Within an ML model of a learned potential, a-SiO2-Ta2O5-TiO2 (molar ratio 82.4:9.9:7.7) is found to have a density of 3.10 g/cm³.

The oxygen vacancy in ScAlO3 (scandium orthoaluminate) (#62) (under the most favorable growth conditions for the defect) was studied in ML-r2SCAN with HSE06 band edges (remark: further charges may be stable), where its formation energy with Fermi level in mid gap equals 0.67 eV.

the LaMgScNi4Ge5 (11-22) surface (#157) was studied in ML-DFT (r2SCAN), where its work function equals 3.91 eV.

Sr2Zr3 (#71) was studied in ML-DFT (r2SCAN), where its bulk modulus equals 33.9 GPa.

Within ML-DFT (r2SCAN), La5Mg3Ga2Si3Pt2 (#123) is found to have a plasma frequency of 2.39 eV.

Within ML-r2SCAN with HSE06's shift, a-S36Se27Te19As18 (remark: a learned potential made the glass; this method failed a lab check) is found to have an estimated Tauc gap of 1.20 eV.

Within ML-r2SCAN+rVV10, a titanium(10-10) contact to single-layer MoSSe (S side down) is found to have a unrelaxed work of separation of 4.58 J/m².

Within ML-DFT (r2SCAN), CsIr(VO4)2 (P-43n) is found to have an estimated band gap of 0.30 eV.

a HfNi2Ga contact on aluminum arsenide (001) was studied in ML-DFT (r2SCAN), where its interface energy equals 0.70 J/m².

SrCu2F8 (#5) was studied in ML-DFT (r2SCAN) (remark: without LO-TO splitting), where its highest zone-center phonon equals 658 cm⁻¹.

a-WO3-SiO2-HfO2 (molar ratio 67:18:15) was studied in ML-r2SCAN+rVV10 (remark: a learned potential made the glass), where its Young's modulus equals 43.2 GPa.

Within ML-DFT (r2SCAN), V4PtGa3 (#147) is found to have a formation energy of -0.38 eV per atom.

Within ML-DFT (r2SCAN), the neutral boron vacancy in Na2B5C2N3 (#15) (μ_B at the B-rich limit) is found to have a formation energy of 5.62 eV.

Within ML-DFT (r2SCAN), CsGaS2 (C2/c) (temperature: 300) is found to have a mean lattice thermal conductivity with one isotope of each element at 300 K by the Boltzmann equation in r2SCAN of 1.38 W/(m K).

a-HfO2-B2O3-Lu2O3 (molar ratio 64.9:24.3:10.8) was studied in ML-r2SCAN with HSE06's shift (remark: a learned potential made the glass; this method failed a lab check), where its estimated Tauc gap equals 5.81 eV.

Within ML-hybrid DFT (HSE06), a-Al2O3-La2O3-Ta2O5 (molar ratio 46:41:13) (remark: a learned potential made the glass) is found to have an estimated gap with tail states of 5.28 eV.